A fitted model's guesses for real and hypothetical materials.

Q: What does ML-r2SCAN+rVV10 give for Ga4S3 (space group Pnnm, no. 58)?
A: The B_0 is 42 GPa.

Q: What does ML-r2SCAN give for BaSrMg2Sc9Ge8 (space group P4mm, no. 99)?
A: The B_0 is 61 GPa.

Task: estimate the ML-r2SCAN result for Bi16Cr15MoO48 (space group R3, no. 146).
Answer: B_0 122 GPa

Q: What does ML-r2SCAN+rVV10 give for C18H12ClCu2P4O2 (space group Ama2, no. 40)?
A: The B_0 is 16 GPa.

Q: What does ML-r2SCAN give for TiCr4Al (space group F-43m)?
A: The B_0 is 193 GPa.

Q: What does ML-PBEsol give for Sr7Al13 (space group P-3m1, no. 164)?
A: The B_0 is 47 GPa.

Q: What does ML-r2SCAN give for AgCu2TaSe4 (space group Ama2, no. 40)?
A: The B_0 is 28 GPa.

Task: estimate the ML-r2SCAN+rVV10 result for Gd3AuAs (space group P31m, no. 157).
Answer: B_0 69 GPa

Q: What does ML-r2SCAN give for Mg2Ti2Al7GaAg2 (space group Amm2, no. 38)?
A: The B_0 is 94 GPa.

Task: estimate the ML-r2SCAN+D4 result for Zn4O3(OH)2 (space group P-3m1, no. 164).
Answer: B_0 77 GPa

Task: estimate the ML-r2SCAN+U result for Ba2Sc2Co4O11 (space group Pna21, no. 33).
Answer: B_0 111 GPa

Q: What does ML-r2SCAN give for MnAl10 (space group P3m1, no. 156)?
A: The B_0 is 90 GPa.

Task: estimate the ML-r2SCAN+rVV10 result for Ca4Al2GaAs5 (space group P21/c, no. 14).
Answer: B_0 56 GPa

Task: estimate the ML-r2SCAN result for KPd3O4 (space group Pm-3n, no. 223).
Answer: B_0 174 GPa

Task: estimate the ML-r2SCAN result for K2Li2PuS4 (space group C2/m, no. 12).
Answer: B_0 33 GPa

Task: estimate the ML-r2SCAN+rVV10 result for Ba3Pr3YS8 (space group R-3m).
Answer: B_0 61 GPa